Properties predicted by machine learning for materials that may not exist

ML-HSE06 + spin-orbit coupling run on GeSn (Sn fraction 0.125)/InAlP (In fraction 0.8125) heterostructure, pseudomorphic on Ge0.9Sn0.1(001) (remark: this method failed a lab check) finished: Ev(first layer) - Ev(second layer) = 1.15 eV
an ML model of a dielectric-dependent hybrid + spin-orbit coupling run on KNbO3/LaAl0.75Lu0.25O3 heterostructure, pseudomorphic on SrTiO3(001) (remark: this method failed a lab check) finished: Ev(first layer) - Ev(second layer) = -0.32 eV
ML-r2SCAN+rVV10 run on triclinic Sc2Sb2MoSO12 (space group No. 1) finished: hole effective mass mh* = 5.3 mₑ
ML-DFT-HSE06 run on orthorhombic ZnRb2O2 (space group No. 72) finished: estimated energy gap = 3.54 eV
ML-r2SCAN+D3 run on amorphous Si20Ga7S73 (remark: a learned potential made the glass) finished: estimated band gap (tail states excluded) = 2.50 eV
ML-r2SCAN+U run on triclinic Ba7ZnLa16O32 (space group No. 2) finished: estimated energy gap = 3.68 eV
ML-DFT-r2SCAN run on rhombohedral Ti8Sc5Hf5K3N21 (space group No. 160) finished: plasma frequency = 2.80 eV
ML-DFT-HSE06 run on Cu2CdSnTe4 (space group I-42m), Li on Cd's site (remark: further charges may be stable) finished: (0/1−) CTL above the VBM = 0.04 eV
ML-DFT-r2SCAN run on cubic Ni3Cu4ZnTi4 (space group No. 212) finished: plasma frequency = 2.07 eV
an ML model of the study of a defect (r2SCAN, against HSE06's band edges, with one trapped carrier's self-interaction removed) run on orthorhombic ordered Hf0.5Ti0.5O2 (space group No. 18), B_{i} defect (remark: further charges may be stable) finished: defect formation energy for a midgap Fermi level, minimized over the allowed atomic chemical potentials = -2.33 eV
ML-r2SCAN+rVV10 run on IrSe2I2 (space group P63/m) finished: electron effective mass m* = 0.97 mₑ
ML-r2SCAN+rVV10 run on AuSe in bilayer form (remark: this method failed a lab check) finished: W_sep = 0.400 J m-2